Values estimated by a neural network for real and hypothetical materials (not simulated directly).

an ML model of a dielectric-dependent hybrid + SOC run on BaSnO3/LaScxIn1−xO3 (x = 0.5) interface, coherently strained to (001)-oriented PbHf0.25Sn0.75O3 (remark: this method failed a lab check) finished: hole barrier from the first layer into the second = -0.55 eV
ML-DFT-r2SCAN run on IrLiRe3Zr (#186), (10-10) facet finished: surface energy = 2.44 J/m²
ML-r2SCAN+rVV10 run on NiTa8 (#148), (2-1-13) facet finished: work function = 4.66 eV
ML-r2SCAN+rVV10 with HSE06 band edges run on rhombohedral B6P(01-12)/mullite-type Bi2Al4O9(010) stack finished: valence offset (film less substrate) = 1.35 eV